Machine-learning estimates, not calculations

An iron–fluorine defect pair (Fe_{i}–F_{O}) in m-HfO2 was studied in ML-HSE06 (remark: shallow levels aren't counted), where its transition level below conduction band (+4/+3) equals 4.1 eV.